Approximate values from a learned model for materials that may not exist (not first-principles results).

| Crystal | Symmetry | System | Theory | Remark | Result |
|---|---|---|---|---|---|
| a-Al$_{0.5}$Mg$_{0.5}$O$_{0.76}$N$_{0.33}$ on top of WS$_2$ monolayer | - | - | ML-r²SCAN with hybrid band edges | a learned potential made the glass; this method failed a lab check | electron injection barrier 2.08 eV |
| Ba(110) coating on AlN(10$\bar{1}$0) | - | - | ML-r²SCAN+rVV10 | this method failed a lab check | interface separation energy 1.47 J/m^2 |
| Au3 Pd1 | Pm$\bar{3}$m | (110) face | ML-r²SCAN | - | vacuum work function 5.10 eV |
| CoCu | P-3m1 | - | ML-r²SCAN | - | E$_f$ 0.08 eV per atom |
| crystalline Ir$_3$W on top of a-ZrO$_2$, interfacial oxygen 4.5 nm⁻² | - | - | ML-r²SCAN | a learned potential made the glass | unrelaxed work of separation 2.73 J/m^2 |
| Mo1 Ni1 O4 | P2/c | - | ML-r²SCAN+U | - | modulus of elasticity in shear 68 GPa |
| Cs1 Ga3 Tl1 Zn1 | Cmcm | - | ML-r²SCAN+rVV10 | - | estimated band-gap energy 0.00 eV |
| zinc-blende AlN | - | Be-on-Al substitution (BeAl) | ML-HSE06 | further charges may be stable | acceptor level (0/-1) above E$_v$ 1.07 eV |